amorphous Ta/Ge-doped TiO2 (21 cation % Ta and 3 cation % Ge); ML-r2SCAN+rVV10 (remark: a learned potential made the glass); energy of formation: -3.19 eV/atom
amorphous Al28.6Y6.3Zr4.3O60.9; ML-r2SCAN+rVV10 (remark: a learned potential made the glass); energy of formation: -3.39 eV/atom
amorphous Sn27.4Hf7.3O57.5N7.8; ML-r2SCAN+rVV10 (remark: a learned potential made the glass); energy of formation: -2.02 eV/atom
amorphous copper-tellurium (6 at.% Cu and 94 at.% Te); ML-r2SCAN+rVV10 (remark: a learned potential made the glass); energy of formation: 0.12 eV/atom
amorphous GaS9; ML-r2SCAN+rVV10 (remark: a learned potential made the glass); energy of formation: -0.08 eV/atom
tantalum-molybdenum-silicon glass (56 at.% Ta, 30 at.% Mo and 14 at.% Si); ML-DFT (r2SCAN) (remark: a learned potential made the glass); energy of formation: -0.01 eV/atom
amorphous germanium-silicon-selenium-sulfur (15 at.% Ge, 12 at.% Si, 57 at.% Se and 16 at.% S); ML-r2SCAN+rVV10 (remark: a learned potential made the glass); energy of formation: -0.26 eV/atom
Hf-Zr-Ti-O glass (cation ratio Hf:Zr:Ti = 57:31:12); ML-r2SCAN+rVV10 (remark: a learned potential made the glass); energy of formation: -3.66 eV/atom
amorphous Al68Si19Zr13 oxide; ML-r2SCAN+rVV10 (remark: a learned potential made the glass); energy of formation: -3.22 eV/atom
amorphous Si19.5Te7.3Ti4.6Nb1.7O66.9; ML-r2SCAN+rVV10 (remark: a learned potential made the glass); energy of formation: -2.59 eV/atom
amorphous Ti32Si31K24Al13 oxide; ML-r2SCAN+rVV10 (remark: a learned potential made the glass); energy of formation: -3.06 eV/atom
amorphous Lu48Ta48Al4 oxide; ML-r2SCAN+rVV10 (remark: a learned potential made the glass); energy of formation: -3.40 eV/atom